Learned estimates of DFT results for known or invented materials (not calculations)

ML-r2SCAN+rVV10 gives the (11-21) surface of ZnAl2B6 (space group P6/mmm) a γ_surf of 1.83 J/m². ML-HSE06 + SOC predicts that the In₀.₆₂₅Ga₀.₃₇₅As/Al₀.₃₁₂₅Ga₀.₆₈₇₅Sb heterojunction, coherently strained to (001)-oriented GaAs₀.₂₅Sb₀.₇₅ (remark: this method failed a lab check) has a VBO (In₀.₆₂₅Ga₀.₃₇₅As − Al₀.₃₁₂₅Ga₀.₆₈₇₅Sb) of -0.54 eV.